Estimates from a network trained on simulations for materials that may not exist (not simulated directly).

Sn(AsO4)F (P4/n) was studied in ML-HSE06, where its predicted band-gap energy equals 4.28 eV.
Within ML-HSE06, HfSc2Ti21AlN25 (C2) is found to have a predicted band-gap energy of 0.00 eV.
Within ML-HSE06, Ba3BiI3 (Pm-3m) is found to have a predicted band-gap energy of 1.33 eV.
Within ML-HSE06, Er4AlGa3Si4 (Cmcm) (remark: 4f levels left out) is found to have a predicted band-gap energy of 0.00 eV.
Co2Se3 (cobalt(III) selenide) (C2/m) was studied in ML-HSE06, where its predicted band-gap energy equals 0.00 eV.
Cs3NbCl7 (P4/mbm) was studied in ML-HSE06, where its predicted band-gap energy equals 1.70 eV.
Within ML-HSE06, Ga3Ni12Ge2Pt (Pm) is found to have a predicted band-gap energy of 0.00 eV.
Zn3Be3Se4S2 (Cm) was studied in an ML model of an optimally tuned hybrid with spin-orbit coupling, where its predicted band-gap energy equals 4.15 eV.
ZnAl2SnP4 (I-4) was studied in ML-HSE06, where its predicted band-gap energy equals 2.03 eV.
Within ML-HSE06, Er3PN2 (P-3m1) (remark: 4f levels left out) is found to have a predicted band-gap energy of 0.04 eV.
NaAc3Mg2O9 (Pmm2) was studied in ML-HSE06, where its predicted band-gap energy equals 3.27 eV.
Within ML-HSE06, ZrIr2Te6 (C2/m) is found to have a predicted band-gap energy of 0.00 eV.
Within ML-HSE06, Zr2SnTe6 (P-31m) is found to have a predicted band-gap energy of 0.00 eV.
Sr2ScSbO6 (Fm-3m) was studied in ML-GW (G0W0@r2SCAN), where its predicted band-gap energy equals 6.46 eV.
Within ML-HSE06, Ca4Ta2O9 (P-3c1) is found to have a predicted band-gap energy of 6.22 eV.
Ba6Ni3Ir3S5O10 (P-1) was studied in ML-HSE06, where its predicted band-gap energy equals 0.62 eV.
melilite-type Gd2Be2GeO7 was studied in ML-HSE06, where its predicted band-gap energy equals 6.27 eV.
Within ML-HSE06, RuPtTe3 (R-3m) is found to have a predicted band-gap energy of 0.00 eV.
Rb2KZrSeIF4 (I4mm) was studied in ML-HSE06, where its predicted band-gap energy equals 4.49 eV.
La16Ni7VO24F16 (P1) was studied in ML-HSE06, where its predicted band-gap energy equals 2.76 eV.
Within ML-HSE06, LiTl5O8 (F-43m) is found to have a predicted band-gap energy of 0.48 eV.
Within ML-HSE06, Na2Tl4Cd3Br12 (Cmmm) is found to have a predicted band-gap energy of 3.39 eV.
Zr3VMo3S10 (P6/mmm) was studied in ML-HSE06, where its predicted band-gap energy equals 0.05 eV.
F4PSb3 (I-42m) was studied in ML-HSE06, where its predicted band-gap energy equals 0.88 eV.